Calculated results with some random noise added

When Mg on Ga's site next to a vacancy of Ga in wurtzite GaN is calculated with approximate HSE06 (remark: Mg_Ga–v_Ga(-4) may not be converged; Mg_Ga–v_Ga can rearrange into a lower defect), the binding energy (positive if they attract) (Mg_Ga(-1) + v_Ga(-3) → Mg_Ga–v_Ga(-4)) is -1.32 eV.
We ran approximate HSE06 on the F_O substitutional defect and a single F atom replacing O side by side in α-SnO (P4/nmm) and found that its binding energy when E_F lies at the valence band's top is -0.81 eV.